Estimates, from a fitted model

Columns: ML-estimated elastic constant C12 [GPa]; ML-estimated linear thermal expansion coefficient [10⁻⁶/K]; ML-estimated thermal conductivity [W/(m K)]
Fe0.75V0.25CO3: 105 10.9 3.67
Be2GeS4: 49.1 8.5 7.1
Ba12InSi3As13: 24.5 14.4 0.87
VGa5: 49.0 15.5 10.9
In4O8Ti: 128 8.7 3.88
RbS2: 8.7 34.4 0.88
Au5O3: 85 4.7 3.58
SbZn2: 39.8 19.7 19.8
Mn2RhSiTe: 61 13.4 4.39
AgF3Sr: 46.7 20.0 1.19
AgClO4Rb2: 18.5 38.8 0.61
GaCuPt: 143 13.9 37.8
FeO4Pr2: 111 10.4 2.64
Mo3Sb4.67Te2.33: 69 10.5 3.89
B2LuNNi2: 160 8.7 22.0
AlN3Na6: 31.4 24.8 3.15
Sn2.4048K1.6032P2.92: 22.2 20.7 2.07
Ce3Si: 24.0 11.7 4.43
Fe0.25Ru0.75: 172 8.6 47.6
V0.868Si1.4Mo0.6: 133 9.0 8.1
VTaMo (space group Im-3m): 171 7.0 49.5
FePt0.9Pd0.1: 103 11.3 62
tetragonal C2Ni5Si (space group #140): 184 11.6 16.2
CaNi6: 92 12.7 44.8
ordered Cs0.5Rb0.5Cl: 7.9 42.3 0.92
B2Ni2RuTm: 139 9.1 18.9
Ti1.45Ni0.55: 93 10.9 7.3
Cl10Mg2Pb3: 19.4 23.9 0.66
Ca0.01Mg0.01Mn0.98C0.9Se0.1O3: 88 13.3 3.15
CGe: 114 3.4 536
TbCu3.7Ga8.3: 58 16.9 29.3
CS: 3.36 27.4 7.1